Learned estimates of DFT results for known or invented materials (not calculations)

Within ML-r2SCAN+U, Ce₂EuB₆Cl₂O₁₂F (22̄1) (space group P1̄, triclinic) (from the bulk band edges) is found to have an IP of 5.5 eV. Within ML-r2SCAN+rVV10, LaCl₃ (112̄0) (space group P6₃/m, hexagonal) (from the bulk band edges) is found to have an IP of 8.3 eV.